K6CaMgCl10 (P222_1) was studied in ML-r2SCAN+rVV10, where its CBM effective mass equals 0.47 mₑ.

Within ML-r2SCAN+rVV10, Bi2TeSe3S3 (Pmc2_1) is found to have a CBM effective mass of 0.38 mₑ.

BaTeS3 (Pnma) was studied in ML-r2SCAN+rVV10, where its CBM effective mass equals 0.94 mₑ.

Within ML-r²SCAN, LiInWO5 (C2/c) is found to have a CBM effective mass of 1.11 mₑ.

SnFeAlO4 (P4_1) was studied in ML-r2SCAN+U, where its CBM effective mass equals 10.3 mₑ.

C9H9N3O5 (P21) was studied in ML-r2SCAN, without spin-orbit coupling, over all directions, where its CBM effective mass equals 10.0 mₑ.

Sr16AcBi8Sc7O48 (P-1) was studied in ML-r²SCAN, where its CBM effective mass equals 0.67 mₑ.

Within ML-r2SCAN+rVV10, C17H16Br2N2 (P2_1) is found to have a CBM effective mass of 6.1 mₑ.

Within ML-r2SCAN+rVV10, KBiWMoO8 (I-4) is found to have a CBM effective mass of 1.72 mₑ.

Within ML-r2SCAN+rVV10, Cs3K2CuBi2 (R-3m) is found to have a CBM effective mass of 0.192 mₑ.

Within ML-r2SCAN+rVV10, In4SiTe4Se2S (R3m) is found to have a CBM effective mass of 0.30 mₑ.

RaMnH3 (P63/mmc) was studied in ML-r²SCAN, where its CBM effective mass equals 0.81 mₑ.

Within ML-r²SCAN, CaY2F8 (P4/mmm) is found to have a CBM effective mass of 0.84 mₑ.

Within ML-r2SCAN+rVV10, sodium hexahydroxostannate (P-3) is found to have a CBM effective mass of 0.47 mₑ.

Within ML-r2SCAN+U, ZnCuPdPbO4 (P42/mnm) is found to have a CBM effective mass of 1.48 mₑ.

Within ML-r²SCAN, LaY2CuS2O3 (Aem2) is found to have a CBM effective mass of 0.80 mₑ.

Ca3PbSe4 (P-1) was studied in ML-r2SCAN+rVV10, where its CBM effective mass equals 0.38 mₑ.

Within ML-r2SCAN+U, Co2InAlO6 (Fdd2) is found to have a CBM effective mass of 1.62 mₑ.

Within ML-r2SCAN+rVV10, ZnH17C20S3N9 (C2/c) is found to have a CBM effective mass of 6.5 mₑ.

Within ML-r2SCAN+rVV10, H13C14Br3O9 (P-1) is found to have a CBM effective mass of 8.3 mₑ.

Li3Mg2CdBr9 (C2/c) was studied in ML-r2SCAN+rVV10, where its CBM effective mass equals 0.48 mₑ.

Within ML-r²SCAN, beryllium silicon nitride (P4_12_12) is found to have a CBM effective mass of 0.54 mₑ.

Within ML-r2SCAN+rVV10, PbAs2Te4 (C2/c) is found to have a CBM effective mass of 0.243 mₑ.

Within ML-r2SCAN+rVV10, C8H17BrN2 (P21) is found to have a CBM effective mass of 2.47 mₑ.